Estimates from a network trained on simulations for possibly hypothetical materials.

Calculations on a-Al<sub>2</sub>O<sub>3</sub> with a crystalline HfTiC<sub>2</sub> overlayer, with 2 interfacial O atoms per nm² with ML-r2SCAN (remark: a learned potential made the glass; this method failed a lab check) yield an effective workfunction Φ<sub>eff</sub> of 3.59 eV.